Approximate values from a learned model for materials that may not exist (not calculations):

ML-r2SCAN+rVV10 run on Al₂La₆NiS₃ (space group P-1) finished: estimated energy band gap = 0.00 eV